Machine-learning estimates, not calculations

Pm-3m FeNi3(110) on Fm-3m LiCl(100) was studied in ML-r2SCAN+rVV10 (remark: this method failed a lab check: work of separation), where its work of separation equals 0.6 J/m².
DyH$_2$(111) [Fm$\bar{3}$m] on a GaP(110) [F$\bar{4}$3m] substrate was studied in ML-r2SCAN+rVV10 (remark: this method failed a lab check: work of separation), where its work of separation equals 1.4 J/m².
SrCu$_2$O$_2$(100) [I4$_1$/amd] on a ZnPtF$_6$(01$\bar{1}$2) [R$\bar{3}$] substrate was studied in ML-r2SCAN+rVV10, where its work of separation equals 1.1 J/m².
Within ML-r2SCAN+rVV10, Ca$_2$Ta$_2$O$_7$(110) [Fd$\bar{3}$m] on a BaMgF$_4$(010) [Cmc2$_1$] substrate is found to have a work of separation of 0.5 J/m².
Hf$_5$Si$_3$(10$\bar{1}$0) [P6$_3$/mcm] on a Bi(01$\bar{1}$2) [R$\bar{3}$m] substrate was studied in ML-r2SCAN+rVV10, where its work of separation equals 2.4 J/m².
Within ML-r2SCAN+rVV10, R-3m BaGeF6(11-20) on R-3m Bi2Se3(0001) is found to have a work of separation of 0.2 J/m².
Within ML-r2SCAN+rVV10, ScSb(100) [Fm$\bar{3}$m] on a TaGe$_2$(0001) [P6$_2$22] substrate is found to have a work of separation of 2 J/m².
Within ML-r2SCAN+rVV10, NbSe$_2$(0001) [P6$_3$/mmc] on a GdSb(100) [Fm$\bar{3}$m] substrate is found to have a work of separation of 1.5 J/m².
Within ML-r2SCAN+rVV10, Cr(100) [Im$\bar{3}$m] on a TaS$_3$(10$\bar{2}$) [P2$_1$/m] substrate is found to have a work of separation of 2.3 J/m².
Within ML-r2SCAN+rVV10, NbRu(101) [P4/mmm] on a TiSi$_2$(111) [Fddd] substrate is found to have a work of separation of 4 J/m².
NiMnSb(100) [F$\bar{4}$3m] on a TaMoN(001) [P4/nmm] substrate was studied in ML-r2SCAN+rVV10, where its work of separation equals 2.1 J/m².
CoGa(110) [Pm$\bar{3}$m] on a Si$_2$CN$_4$(100) [Aea2] substrate was studied in ML-r2SCAN+rVV10 (remark: this method failed a lab check: work of separation), where its work of separation equals 1.2 J/m².
I4/mcm Nb5Si3(100) on P21/m Nb2Se3(10-1) was studied in ML-r2SCAN+rVV10, where its work of separation equals 1.9 J/m².
TaB$_2$(10$\bar{1}$1) [P6/mmm] on an YGa$_2$(10$\bar{1}$1) [P6/mmm] substrate was studied in ML-r2SCAN+rVV10, where its work of separation equals 2.2 J/m².
Pm-3m Ni3Si(111) on P6/mmm LaZn5(0001) was studied in ML-r2SCAN+rVV10, where its work of separation equals 3.1 J/m².
TiRe(100) [Pm$\bar{3}$m] on a Ca$_2$SnO$_4$(010) [Pbam] substrate was studied in ML-r2SCAN+rVV10 (remark: this method failed a lab check: work of separation), where its work of separation equals 3.4 J/m².
Pm-3m HoTl(111) on P-3m1 TiSe2(0001) was studied in ML-r2SCAN+rVV10, where its work of separation equals 1.7 J/m².
Fe$_4$N(111) [Pm$\bar{3}$m] on a CdTe(110) [F$\bar{4}$3m] substrate was studied in ML-r2SCAN+rVV10 (remark: this method failed a lab check: work of separation), where its work of separation equals 1.8 J/m².
P21/m ZrTe3(001) on Pca21 HfO2(110) was studied in ML-r2SCAN+rVV10 (remark: this method failed a lab check: work of separation), where its work of separation equals 0.6 J/m².
P6/mmm YGa2(10-11) on P63/mmc Ti2GaN(0001) was studied in ML-r2SCAN+rVV10, where its work of separation equals 3.3 J/m².
Within ML-r2SCAN+rVV10, CaS(100) [Fm$\bar{3}$m] on a NaErS$_2$(10$\bar{1}$4) [R$\bar{3}$m] substrate is found to have a work of separation of 1.2 J/m².
Ni$_3$Sn$_4$(20$\bar{1}$) [C2/m] on a Sc$_5$Si$_3$(0001) [P6$_3$/mcm] substrate was studied in ML-r2SCAN+rVV10, where its work of separation equals 2.9 J/m².
Ni$_3$Sn$_4$(100) [C2/m] on a V$_3$B$_4$(001) [Immm] substrate was studied in ML-r2SCAN+rVV10, where its work of separation equals 4 J/m².
P-6m2 MoC(11-20) on Pm-3m TbZn(110) was studied in ML-r2SCAN+rVV10, where its work of separation equals 3.5 J/m².